Estimated by a model fitted to DFT

YZn(111) deposited on Zr3Al3C5(0001) | ML-estimated r2SCAN+rVV10 | work of separation 2.19 J/m²
Cd(0001) deposited on cubic LaAlO3(110) | ML-estimated r2SCAN+rVV10 (remark: this method failed a lab check: work of separation) | work of separation 0.64 J/m²
Pm-3m ScPt3(111) on P63/mmc Cr2AlC(0001) | ML-estimated r2SCAN+rVV10 | work of separation 5.17 J/m²
NiAl(110) deposited on Al(110) | ML-estimated r2SCAN+rVV10 | work of separation 2.92 J/m²
PtSe2(0001) deposited on Mo3Ge(100) | ML-estimated r2SCAN+rVV10 | work of separation 2.05 J/m²
CoAl2O4(100) deposited on ScF3(100) | ML-estimated r2SCAN+rVV10 | work of separation 2.46 J/m²
Al(110) deposited on CaP(10-10) | ML-estimated r2SCAN+rVV10 (remark: this method failed a lab check: work of separation) | work of separation 1.67 J/m²
CaMgC2O6(10-14) deposited on NaNO3(10-14) | ML-estimated r2SCAN+rVV10 | work of separation 0.9 J/m²
Pt(110) deposited on CuAlTe2(103) | ML-estimated r2SCAN+rVV10 (remark: this method failed a lab check: work of separation) | work of separation 2.94 J/m²
Pb(001) on CoSi2(110) (fluorite structure) | ML-estimated r2SCAN+rVV10 (remark: this method has passed no lab check, and failed one on pairs that react) | work of separation 1.46 J/m²
ZrB2(10-11) deposited on KPrTe2(0001) | ML-estimated r2SCAN+rVV10 (remark: this method failed a lab check: work of separation) | work of separation 0.45 J/m²
P21/c SrNb2O6(101) on P63/mmc WSe2(0001) | ML-estimated r2SCAN+rVV10 | work of separation 0.28 J/m²
CuCl(100) deposited on CaF2(110) | ML-estimated r2SCAN+rVV10 | work of separation 0.52 J/m²
RuSb2(010) deposited on ThOTe(001) | ML-estimated r2SCAN+rVV10 | work of separation 0.35 J/m²
PrMg(110) deposited on Co2B(211) | ML-estimated r2SCAN+rVV10 | work of separation 3.24 J/m²
Ce(001)/SiO2(0001) (quartz type) | ML-estimated r2SCAN+rVV10 (remark: this method failed a lab check: a work of adhesion's change between two substrates) | work of separation 0.4 J/m²